Estimated by a model fitted to DFT

crystal  theory  remark  work of separation [J/m²]
R-3m PdCoO2(01-12)/Pm-3m LaZn(110) stack  ML-estimated r2SCAN+rVV10  -  2.95
I4/mcm TiSb2(101)/I-42m Cu2ZnGeS4(110) stack  ML-estimated r2SCAN+rVV10  this method failed a lab check: work of separation  0.87
P6/mmm ZrB2(10-11)/Pm-3m LaZn(111) stack  ML-estimated r2SCAN+rVV10  -  2.87
I4/mcm CuAl2(211) on Fd-3m TiW(110) [bcc (110)]  ML-estimated r2SCAN+rVV10  -  3.71